At the ML-r²SCAN+rVV10 level, monolayer h-BN on NbN(100) shows a W_ad (unrelaxed) of 0.5 J/m2.

At the ML-RPBE level, a Sc4Rh2PtZn(0001) slab (R-3m) shows an E_ad of O using RPBE of -2.0 eV.